Machine-learning estimates, not calculations

surrogate HSE06 gives F on O's site next to interstitial Fe in crystalline InGaZnO4, with Ga and Zn ordered in rows (remark: shallow levels aren't counted) a CBM-referenced depth of ε(+2/+1) of 0.65 eV.